About these data: all values are estimated by a machine-learned model of the named method and are neither calculated nor measured. Some random noise has been added.

The surrogate HSE06 neutral complex binding energy for Nb at an interstitial site and an extra C atom between lattice sites side by side in MoS2 (P63/mmc) is 1.9 eV.
In this work, the relaxed interfacial work of separation for Mg(0001) on fluorite-type CaF2(111) with an amount of Cl equivalent to 1/4 ML trapped beneath the film (remark: not checked against measurements) at the surrogate r2SCAN level is 0.2 J/m2.
Next is a film of Ag(001) on B-type pentoxide-type Nb2O5(111) with S at a coverage of 1.00 ML at the interface (remark: not checked against measurements), where surrogate r2SCAN puts the impurity-modified work of separation at 0.1 J/m2.
Here the pair binding energy for the Mo interstitial immediately neighbouring an interstitial F atom in Ge (remark: all defects neutral) is given by surrogate HSE06 as about 1.12 eV.
